Estimates for ideal, clean interfaces

| Compound | Functional | Remark | Work of separation [J/m²] |
|---|---|---|---|
| Pnma Sr3GeO(100) on Fm-3m SrCl2(110) | estimated r2SCAN+rVV10 | - | 0.71 |
| KN3(001) on NaCl(100) | estimated r2SCAN+rVV10 | - | 0.27 |
| P63/mmc Ti3SiC2(0001) on Fm-3m Rb2S(111) | estimated r2SCAN+rVV10 | this method failed a lab check: work of separation | 0.68 |
| P-6m2 MoC(10-11) on Pm-3m NdCd(100) | estimated r2SCAN+rVV10 | - | 3.38 |
| Zr(0001)/Ti-terminated Ti5Si3(10−11) (Mn5Si3 structure) interface | estimated r2SCAN+rVV10 | this method has passed no lab check, and failed one on pairs that react | 3.65 |
| K(110) on LiAlO2(100) (γ-LiAlO2 structure) | estimated r2SCAN+rVV10 | this method failed a lab check: a work of adhesion's change between two substrates | 0.31 |
| hexagonal NbN(10-10) on MnPt(001) | estimated r2SCAN+rVV10 | - | 3.68 |
| Fm-3m LaSb(100) on Cmcm BaPd(010) | estimated r2SCAN+rVV10 | - | 0.86 |